Machine-learning estimates, not calculations

- Ag (111) [Fm-3m]/RbO (001) [Immm] interface: estimated r²SCAN+rVV10 (remark: this method failed a lab check: work of separation) interface separation energy 0.43 J/m2
- MgAu (100) [Pm-3m]/Pr (0001) [P63/mmc] interface: estimated r²SCAN+rVV10 interface separation energy 2.53 J/m2
- NdZn (100) [Pm-3m]/Pd7Se4 (010) [P21212] interface: estimated r²SCAN+rVV10 interface separation energy 3.33 J/m2
- Pm-3m ScRh3(111) on I4/mcm W5Si3(101): estimated r²SCAN+rVV10 interface separation energy 4.75 J/m2
- PdCoO2 (01-12) [R-3m]/Zr2Ni (211) [I4/mcm] interface: estimated r²SCAN+rVV10 interface separation energy 4.45 J/m2
- Tm (10-10) [P63/mmc]/ThSe (100) [Fm-3m] interface: estimated r²SCAN+rVV10 interface separation energy 1.6 J/m2
- KHoS2 (0001) [R-3m]/BaMg2As2 (0001) [P-3m1] interface: estimated r²SCAN+rVV10 interface separation energy 0.3 J/m2
- Nb2GaC (0001) [P63/mmc]/AlP (110) [F-43m] interface: estimated r²SCAN+rVV10 (remark: this method failed a lab check: work of separation) interface separation energy 3.12 J/m2
- Ti(0001) on NaF(110) (rock salt structure): estimated r²SCAN+rVV10 (remark: this method failed a lab check: a work of adhesion's change between two substrates) work of interfacial separation per unit area 1.41 J/m2
- CuAu (110) [P4/mmm]/Ta2AlC (0001) [P63/mmc] interface: estimated r²SCAN+rVV10 interface separation energy 4.53 J/m2
- Pm-3m CsAu(110) on Imma Zn2SnO4(010) [spinel (110)]: estimated r²SCAN+rVV10 interface separation energy 1.15 J/m2
- P21/m Ir4Si5(001) on I-42d CuAlS2(103): estimated r²SCAN+rVV10 (remark: this method failed a lab check: work of separation) interface separation energy 1.42 J/m2
- Pm-3m HoTl(100) on P4/nmm ZrSiS(001): estimated r²SCAN+rVV10 interface separation energy 1.89 J/m2
- NbIr (100) [P4/mmm]/NbN (10-10) [P-6m2] interface: estimated r²SCAN+rVV10 interface separation energy 4.1 J/m2
- ZrSiSe (001) [P4/nmm]/Mo3Si (100) [Pm-3n] interface: estimated r²SCAN+rVV10 interface separation energy 1.73 J/m2
- Pd20Te7 (01-12) [R-3]/CaS (100) [Fm-3m] interface: estimated r²SCAN+rVV10 (remark: this method failed a lab check: work of separation) interface separation energy 0.93 J/m2
- Ti5Se4 (110) [I4/m]/WSi2 (001) [I4/mmm] interface: estimated r²SCAN+rVV10 interface separation energy 1.43 J/m2
- TmAu (100) [Pm-3m]/SiO2 (001) [I-42d] interface: estimated r²SCAN+rVV10 (remark: this method failed a lab check: work of separation) interface separation energy 3.13 J/m2
- Al3Sc(111) on VC(110) (rock salt structure): estimated r²SCAN+rVV10 (remark: this method has passed no lab check, and failed one on pairs that react) work of interfacial separation per unit area 3.84 J/m2
- Nb3Pt (111) [Pm-3n]/Ta (111) [Im-3m] interface: estimated r²SCAN+rVV10 interface separation energy 4.57 J/m2
- IrGe4 (0001) [P3121]/CoGe2 (110) [Cmce] interface: estimated r²SCAN+rVV10 interface separation energy 2.67 J/m2
- K2Pt (110) [Fm-3m]/Gd2O3 (110) [Ia-3] interface: estimated r²SCAN+rVV10 interface separation energy 1.49 J/m2
- Pt (001) on YF3 (001): estimated r²SCAN+rVV10 (remark: this method failed a lab check: a work of adhesion's change between two substrates) work of interfacial separation per unit area 0.69 J/m2
- Ti3AlC (100) [Pm-3m]/YbIn (100) [Pm-3m] interface: estimated r²SCAN+rVV10 interface separation energy 2.4 J/m2